Estimates, from a fitted model

# ML-estimated fundamental gap [eV]; ML-estimated electronic permittivity; ML-estimated atomic volume [Å³]; ML-estimated Debye θ [kelvin]; ML-estimated energy of formation [eV atom⁻¹]
Rb3AgAs4Se8 = 1.68 6.5 30 156 -0.56
CaCd2FeP3 = 0.90 12.7 20 294 -0.55
Ti2AgSbF7 = 1.85 3.88 15.6 257 -2.73
Rb0.4K0.6CdB3O6 = 3.63 2.56 12.8 366 -2.42
DyAgS2 = 2.45 6.4 23 224 -1.52
Zr0.2Hf0.8NiTe (F-43m) = 0.37 14.8 19.8 253 -0.71
SnS0.81Se1.19 = 1.52 8.4 25 196 -0.47
AuNdBr6 = 1.79 4.54 32 128 -1.18
SrTiLiS3 (Pnma) = 1.23 6.3 19.7 346 -1.89
Zn0.13Cd0.87S = 2.53 5.2 24 227 -0.81
Re2.75Pd0.25Se4Cl = 1.24 9.4 22 172 -0.50
Pb0.62Sn0.38S (Pnma) = 1.02 13.9 25 196 -0.52
Cs3Li4Bi7O14 = 2.91 4.12 18.8 183 -1.51
KErZn5Se5S2 = 2.46 5.5 24 238 -1.19
Eu3Sb4O9 = 1.74 4.52 17.6 252 -2.29
Ba2ScPO6 = 5.08 3.86 12.9 537 -3.37
OsAsO = 1.51 11.5 13.3 445 -0.70
ScAgSe2 = 1.35 8.9 22 216 -1.24
Ca0.5Ba0.5Ce2S4 = 2.08 5.9 25 280 -2.44
In6AsP5 = 1.20 9.7 26 289 -0.35
LaP0.7As0.3O4 (I4_1/a) = 6.22 3.43 12.9 462 -3.19
Cs0.04K1.96Se (Fm-3m) = 1.87 3.09 38 192 -1.34
Na2PbN2Cl2O6 = 3.85 2.84 15.9 225 -0.98
Ag2Si1.5Ge0.5Hg3S8 = 2.25 6.4 23 193 -0.43